Machine-learning estimates, not calculations

When one Fe atom in place of a host Al atom as a nearest neighbour of a single Al interstitial in α-Al2O3 is calculated with estimated HSE06, the energy gain upon Fe_Al(-1) + Al_i(-1) → Fe_Al–Al_i(-2) is 2.82 eV.
When the first-neighbour pair formed by Si on the N sublattice and substitutional Te on the N site in wurtzite GaN is calculated with estimated HSE06, the pair binding energy (Si_N(-1) + Te_N(+1) → Si_N–Te_N(0)) is 0.62 eV.
We ran ML-estimated HSE06 on substitutional C on the N site in the first coordination shell of one Mn atom in place of a host Al atom in wurtzite AlN (remark: shallow levels aren't counted) and found that its transition level below conduction band (-1/-2) is 1.78 eV.
We ran ML-predicted HSE06 on a Co interstitial paired with interstitial H in InGaZnO4 (P2/m) (an ordered alloy) and found that its energy released by the reaction Co_i(+3) + H_i(+1) → Co_i–H_i(+4) is -0.83 eV.
When Li in place of one Hf atom paired with a vacancy on the O site in polar orthorhombic HfO2 is calculated with ML-predicted HSE06 (remark: shallow levels aren't counted), the location of ε(-1/-2) above the valence band edge is 4.77 eV.
When substitutional lanthanum on the gallium sublattice next to titanium in place of one gallium atom in beta-Ga2O3 is calculated with surrogate HSE06 (remark: shallow levels aren't counted), the E(+2/+1) − E_VBM is 0.3 eV.
When the nearest-neighbour configuration of Au substituting for Si and one C atom in place of a host Si atom in 4H-SiC is calculated with ML-estimated HSE06 (remark: shallow levels aren't counted), the thermodynamic +1/0 level above the valence band is 0.18 eV.
We ran surrogate HSE06 on an Ag_Si substitution next to a Se atom occupying a Si site in diamond cubic Si (Fd-3m) and found that its neutral binding energy is 2.24 eV.